Surrogate-model predictions

## hexagonal Zr(10-11) on top of rhombohedral CsGeI3(11-20)
ML-r2SCAN+rVV10 results
remark: this method failed a lab check: work of separation
work of separation: 2.06 J/m²

## tetragonal In(001) on top of cubic PaN(100)
ML-r2SCAN+rVV10 results
work of separation: 1.51 J/m²

## F-43m AlAs(100) on I4/mmm Ba2SnO4(001)
ML-r2SCAN+rVV10 results
work of separation: 1.43 J/m²

## Fm-3m Co2MnSi(110) on P6/mmm ThNi2(10-10)
ML-r2SCAN+rVV10 results
work of separation: 4.23 J/m²

## Ibam SiS2(010) on Pnma Sb2Se3(100)
ML-r2SCAN+rVV10 results
work of separation: 0.19 J/m²

## orthorhombic SrH2(100) on top of orthorhombic ZrGeTe4(010)
ML-r2SCAN+rVV10 results
work of separation: 0.31 J/m²

## hexagonal LaGa2(10-11) on top of cubic Au(110)
ML-r2SCAN+rVV10 results
work of separation: 2.62 J/m²

## hexagonal Hf(0001) on top of hexagonal CaAgAs(10-10)
ML-r2SCAN+rVV10 results
remark: this method failed a lab check: work of separation
work of separation: 2.89 J/m²

## W(110) [Im-3m] on top of tetragonal PrSF(001)
ML-r2SCAN+rVV10 results
remark: this method failed a lab check: work of separation
work of separation: 1.91 J/m²

## orthorhombic Ta3N5(001) on top of rhombohedral Sr2NBr(0001)
ML-r2SCAN+rVV10 results
work of separation: 0.45 J/m²

## cubic ZrRu(110) on top of monoclinic TaSe3(001)
ML-r2SCAN+rVV10 results
work of separation: 2.33 J/m²

## cubic PrCd(100) on top of cubic TaN(100)
ML-r2SCAN+rVV10 results
work of separation: 1.97 J/m²